Rough figures, taken from calculations and perturbed at random.

The transition level below conduction band (+2/+1) that approximate HSE06 assigns to an oxygen divacancy in ordered Hf₀.₅Zr₀.₅O₂ (Pc, ordered alloy structure) is about 1.13 eV.
The approximate HSE06 result for the transition level below conduction band (+1/0) of antisite Ga on the As sublattice adjacent to a substitutional Si impurity at the As site in gallium monoarsenide (GaAs) is about 1.29 eV.
For a substitutional Si impurity at the Hf site in monoclinic hafnium(IV) oxide, we find the approximate HSE06 transition level below conduction band (+1/0) to be about 4.54 eV.
As for Ca on Y's site next to Ca on Y's site in cubic Y2O3 (Ia-3), the transition level below conduction band (0/-2) with approximate HSE06 comes out at about 4.18 eV.
Approximate HSE06 predicts the transition level below conduction band (+1/0) for a substitutional Na impurity at the Ca site adjacent to a F monovacancy in cubic calcium difluoride to be about 9.02 eV.
According to approximate HSE06, the transition level below conduction band (-1/-2) for Be on Si's site next to Ge on Si's site in 4H-SiC (P63mc) equals 2.3 eV.
For a system consisting of C on Si's site next to C on Si's site in α-quartz SiO2 (P3221) (remark: C_Si–C_Si(0) may not be converged; the host may rearrange around C_Si–C_Si(-1)), the approximate HSE06 transition level below conduction band (0/-1) is about 1.47 eV.
[approximate HSE06] The transition level below conduction band (0/-1) for a Zn substitutional in elemental silicon (Si) is about 1.51 eV.
The approximate HSE06 data give the transition level below conduction band (+2/+1) for a S substitutional adjacent to an interstitial Ni atom in elemental silicon (Si) as 0.41 eV.
Approximate HSE06 puts the transition level below conduction band (-1/-2) for a substitutional Li impurity at the Al site adjacent to a substitutional Ti impurity at the Al site in aluminium nitride (AlN) at about 1.11 eV.
The short answer is that the approximate HSE06 transition level below conduction band (-2/-3) for a N monovacancy in beta-trisilicon tetranitride is 0.59 eV.
According to approximate PBE0, the transition level below conduction band (-2/-3) for a substitutional Sc impurity at the Hf site adjacent to an O monovacancy in baddeleyite-type hafnium(IV) oxide (remark: at or just beyond a band edge in HSE06) equals about 0.3 eV.
The value we adopt for the approximate HSE06 transition level below conduction band (+4/+3) of a substitutional W impurity at the In site adjacent to an interstitial H atom in indium gallium zinc oxide (InGaZnO₄) (P2/m, ordered alloy structure) (remark: W_In–H_i(+4) may not be converged) is 0.6 eV.
